Rough figures, taken from calculations and perturbed at random

approximate HSE06 hybrid DFT run on ferroelectric orthorhombic HfO2, C-for-O substitution neighboring H at an interstitial site (C_O–H_i) (remark: the host may rearrange around C_O–H_i(+7); C_O–H_i(+7) may not be converged; the host may rearrange around C_O(+6); C_O(+6) may not be converged) finished: binding energy for C_O•••••• + H_i• -> (C_O-H_i)••••••• (isolated defects minus complex) = -1.33 eV